Approximate values from a learned model (not calculations):

* Na$_3$MgSnSe$_4$ in P2$_1$/c, No. 14: ML-r2SCAN+rVV10 electron effective mass m* 1.1 mₑ
* GaAs/Ca$_{0.9}$B$_{0.1}$O$_{1.05}$ interface: ML-r2SCAN with hybrid band edges (remark: a learned potential made the glass; this method failed a lab check) conduction band offset (Ca$_{0.9}$B$_{0.1}$O$_{1.05}$ relative to GaAs) 1.6 eV
* KVO$_3$ in Fd$\bar{3}$m, No. 227: ML-r²SCAN hole effective mass m$_p$* 2.8 mₑ
* ScGa$_3$ClS$_5$ in C2/m, No. 12, temperature: 300: ML-r²SCAN isotropic average of the lattice thermal conductivity tensor at 300 K without isotopic disorder (phonon Boltzmann equation, r2SCAN meta-GGA) 4 W/mK
* MgMnAs$_2$O$_7$ in Pmm2, No. 25: ML-HSE predicted E$_g$ 3.4 eV
* amorphous arsenic-antimony-sulfur (28 at.% As, 12 at.% Sb and 60 at.% S): ML-r2SCAN+D3 (remark: a learned potential made the glass) ΔE$_f$ -0.1 eV/atom
* TiSi in Fm$\bar{3}$m, No. 225: ML-r²SCAN electron-phonon resistivity at 300 K 20 uOhm cm
* stack with a mixed oxide of magnesium (50%) and scandium (50%) between amorphous SiO$_2$ and amorphous HfO$_2$: ML-r²SCAN (remark: a learned potential made the glass; this method failed a lab check; the HfO2 is largely crystalline) ΔV$_{th}$ -0.26 V
* P63/mmc MoS2(0001) on I4/mcm AgAuF4(110): ML-r2SCAN+rVV10 with HSE06 band edges valence band offset (MoS$_2$ relative to AgAuF$_4$) 1.1 eV
* amorphous silicon-antimony-tellurium (17 at.% Si, 31 at.% Sb and 52 at.% Te): ML-r2SCAN+D3 (remark: a learned potential made the glass) predicted electronic band gap ignoring tail states 1.1 eV
* monolayer GeS on Al(111): ML-r2SCAN+rVV10 with HSE06 band edges (remark: this method failed a lab check) barrier height Φ$_{Bn}$ 0.9 eV
* VTiN$_2$ in I4$_1$/amd, No. 141, (100) face: ML-r²SCAN γ$_{surf}$ 1.5 J m-2